ML estimates for possibly hypothetical materials:

Within ML-r2SCAN+rVV10, a Pm-3m KMgF3(100)/R-3m Sb2Te3(0001) junction is found to have a shortest nearest-neighbor distance across the interface of 3.2 Å.

Within ML-r2SCAN+rVV10, a Fm-3m Cu(111)/Pm-3m BaNbO3(111) junction is found to have a shortest nearest-neighbor distance across the interface of 2.5 Å.

Within ML-r2SCAN+rVV10, a Fm-3m KI(110)/C2/c BiVO4(010) junction is found to have a shortest nearest-neighbor distance across the interface of 2.7 Å.

F-43m CdSe(110) on Fm-3m Cs2TeCl6(110) was studied in ML-r2SCAN+rVV10, where its shortest nearest-neighbor distance across the interface equals 2.7 Å.

a Pm-3m CsPbCl3(110)/F-43m InAs(110) junction was studied in ML-r2SCAN+rVV10, where its shortest nearest-neighbor distance across the interface equals 2.6 Å.

a P-4m2 CdZnTe2(100) [zincblende (110)]/F-43m ZnS(110) junction was studied in ML-r2SCAN+rVV10, where its shortest nearest-neighbor distance across the interface equals 2.5 Å.

Ia-3 Gd2O3(110) on R-3c LaAlO3(0001), fit 4 was studied in ML-r2SCAN+rVV10, where its shortest nearest-neighbor distance across the interface equals 2.1 Å.

a Cmcm Pd3Te2(110)/P4_2/n Ag4SiO4(101) junction was studied in ML-r2SCAN+rVV10, where its shortest nearest-neighbor distance across the interface equals 2.2 Å.